# Machine-learning estimates for known or invented materials (not first-principles results)

AgLa4NiO8(010) surface (Cmmm), from the bulk band edges / ML-HSE / valence band maximum below the vacuum level 5.01 eV
rubidium magnesium hydride(01-12) surface (R-3m), from the bulk band edges / ML-HSE / valence band maximum below the vacuum level 4.56 eV
Cs3Zr3PbF17(111) surface (C2/c), from the bulk band edges / ML-r²SCAN / valence band maximum below the vacuum level 7.74 eV
W4PoO15(01-1) surface (P-1), from the bulk band edges / ML-HSE / valence band maximum below the vacuum level 9.42 eV
NaGaTeSe(20-3) surface (C2/m), from the bulk band edges / ML-r2SCAN+rVV10 / valence band maximum below the vacuum level 5.21 eV
BaMgO2 (Pnma), (100) surface, from the bulk band edges / ML-HSE / valence band maximum below the vacuum level 4.89 eV
Li2SbBS4(100) surface (Pmn21), from the bulk band edges / ML-r²SCAN / valence band maximum below the vacuum level 5.85 eV
Sc2WO6(001) surface (P2/c), from the bulk band edges / ML-HSE / valence band maximum below the vacuum level 7.70 eV
K4Re6(CN)4S9(100) surface (P-1), from the bulk band edges / ML-r2SCAN+rVV10 / valence band maximum below the vacuum level 4.60 eV
KTlRuBr6(10-1) surface (P-1), from the bulk band edges / ML-HSE / valence band maximum below the vacuum level 6.45 eV
Ba3NbZn2OsO9(103) surface (P4/mmm), from the bulk band edges / ML-r²SCAN / valence band maximum below the vacuum level 3.59 eV
RbCePo2(10-14) surface (P63/mmc), from the bulk band edges / ML-HSE / valence band maximum below the vacuum level 4.39 eV
SrBe2N2(10-10) surface (P-3m1), from the bulk band edges / ML-r²SCAN / valence band maximum below the vacuum level 1.97 eV
InAl3As4(210) surface (P-43m), from the bulk band edges / ML-HSE / valence band maximum below the vacuum level 5.56 eV
rutile-type copper(II) fluoride(110) surface (P42/mnm), from the bulk band edges / ML-HSE / valence band maximum below the vacuum level 9.14 eV
OS (Fddd), (111) surface, from the bulk band edges / ML-r2SCAN+rVV10 / valence band maximum below the vacuum level 6.33 eV